Machine-learning estimates, not calculations

{"formula": "gallium nitride GaN", "case": "strontium diffusing interstitially, q = +2", "xc": "surrogate r²SCAN", "migration barrier [eV]": 1.14}
{"formula": "titanium oxide TiO2", "sg": "P4_2/mnm", "case": "hafnium diffusing interstitially, rutile, q = +2", "xc": "ML-estimated HSE", "migration barrier [eV]": 1.91}
{"formula": "zinc telluride ZnTe", "case": "tungsten diffusing interstitially, q = +1", "xc": "surrogate HSE", "migration barrier [eV]": 1.2}
{"formula": "Si", "case": "diffusion of silicon-site iodine via silicon vacancies, q = -1", "xc": "ML-r²SCAN", "migration barrier [eV]": 1.77}
{"formula": "gallium arsenide GaAs", "case": "diffusion of arsenic-site fluorine via arsenic vacancies, q = +3", "xc": "ML-estimated r²SCAN", "migration barrier [eV]": 2.22}
{"formula": "gallium phosphide GaP", "case": "sodium diffusing interstitially, q = +1", "xc": "ML-r²SCAN", "migration barrier [eV]": 1.06}
{"formula": "yttrium aluminum oxide Y3Al5O12", "sg": "Ia-3d", "case": "molybdenum diffusing interstitially, garnet, q = +3", "xc": "estimated HSE", "migration barrier [eV]": 1.52}
{"formula": "Nb", "case": "diffusion of niobium-site potassium via niobium vacancies", "xc": "estimated r²SCAN", "migration barrier [eV]": 1.45}
{"formula": "hafnium oxide HfO2", "sg": "Pca2_1", "case": "nitrogen diffusing interstitially, polar orthorhombic, q = +3", "xc": "ML-predicted r²SCAN", "migration barrier [eV]": 0.94}
{"formula": "Si2N2O", "sg": "Cmc2_1", "case": "bismuth diffusing interstitially, orthorhombic, q = +1", "xc": "ML-predicted r²SCAN", "migration barrier [eV]": 1.02}
{"formula": "SiC", "sg": "P6_3mc", "case": "diffusion of silicon-site strontium via silicon vacancies, 4H, q = -4", "xc": "ML-predicted HSE", "migration barrier [eV]": 4.11}
{"formula": "calcium fluoride CaF2", "sg": "Fm-3m", "case": "diffusion of fluorine-site silicon via fluorine vacancies, fluorite-type, q = 0", "xc": "ML-r²SCAN", "migration barrier [eV]": 1.82}
{"formula": "GeO2", "sg": "P3_121", "case": "phosphorus diffusing interstitially, α-quartz, q = +3", "xc": "surrogate r²SCAN", "migration barrier [eV]": 1.59}
{"formula": "BAs", "sg": "F-43m", "case": "palladium diffusing interstitially, zinc-blende, q = +2", "xc": "ML-r²SCAN", "migration barrier [eV]": 1.56}
{"formula": "zirconium oxide ZrO2", "sg": "P2_1/c", "case": "cobalt diffusing interstitially, monoclinic, q = +3", "xc": "ML-estimated r²SCAN", "migration barrier [eV]": 3.42}
{"formula": "Rh", "case": "diffusion of rhodium-site gold via rhodium vacancies", "xc": "estimated r²SCAN", "migration barrier [eV]": 1.79}
{"formula": "Mo", "case": "diffusion of molybdenum-site phosphorus via molybdenum vacancies", "xc": "surrogate r²SCAN", "migration barrier [eV]": 1.44}
{"formula": "cadmium telluride CdTe", "case": "tungsten diffusing interstitially, q = +3", "xc": "ML-estimated r²SCAN", "migration barrier [eV]": 1.18}
{"formula": "HfSiO4", "sg": "I4_1/amd", "case": "diffusion of oxygen-site sulfur via oxygen vacancies, zircon-type, q = +1", "xc": "ML-HSE", "migration barrier [eV]": 3.38}
{"formula": "zinc selenide ZnSe", "case": "tin diffusing interstitially, q = +2", "xc": "estimated r²SCAN", "migration barrier [eV]": 0.96}
{"formula": "La2O3", "sg": "P-3m1", "case": "Te migration by the vacancy mechanism, hexagonal, on O's site, paired with a vacancy of O, charge -2", "xc": "ML-predicted r²SCAN", "migration barrier [eV]": 3.21}
{"formula": "indium gallium arsenide InGaAs2", "sg": "P-4m2", "case": "cobalt diffusing interstitially, ordered zinc-blende, q = +2", "xc": "estimated HSE", "migration barrier [eV]": 0.49}
{"formula": "aluminum oxide Al2O3", "sg": "R-3c", "case": "ruthenium diffusing interstitially, corundum, q = 0", "xc": "estimated r²SCAN", "migration barrier [eV]": 2.07}
{"formula": "yttrium oxide Y2O3", "sg": "Ia-3", "case": "arsenic diffusing interstitially, bixbyite, q = +1", "xc": "ML-r²SCAN", "migration barrier [eV]": 1.06}
{"formula": "beryllium oxide BeO", "sg": "P6_3mc", "case": "diffusion of beryllium-site titanium via beryllium vacancies, wurtzite, q = 0", "xc": "ML-estimated HSE", "migration barrier [eV]": 2.26}
{"formula": "scandium oxide Sc2O3", "sg": "Ia-3", "case": "diffusion of oxygen-site carbon via oxygen vacancies, bixbyite, q = -2", "xc": "ML-HSE", "migration barrier [eV]": 3.05}
{"formula": "AlN", "sg": "P63mc", "case": "Cr migration by the interstitial mechanism, wurtzite, charge +2", "xc": "surrogate HSE", "migration barrier [eV]": 2.33}
{"formula": "cobalt silicide CoSi2", "sg": "Fm-3m", "case": "diffusion of cobalt-site lithium via cobalt vacancies, fluorite-type", "xc": "ML-r²SCAN", "migration barrier [eV]": 2.67}
{"formula": "ZrSiO4", "sg": "I4_1/amd", "case": "diffusion of oxygen-site tellurium via oxygen vacancies, zircon-type, q = -2", "xc": "surrogate r²SCAN", "migration barrier [eV]": 4.39}
{"formula": "indium oxide In2O3", "sg": "Ia-3", "case": "diffusion of indium-site sodium via indium vacancies, bixbyite, q = -5", "xc": "estimated HSE", "migration barrier [eV]": 1.93}
{"formula": "SiGe", "sg": "F-43m", "case": "iron diffusing interstitially, ordered zinc-blende, q = +3", "xc": "ML-predicted HSE", "migration barrier [eV]": 0.96}
{"formula": "copper oxide Cu2O", "sg": "Pn-3m", "case": "titanium diffusing interstitially, cuprite, q = +1", "xc": "estimated r²SCAN", "migration barrier [eV]": 0.43}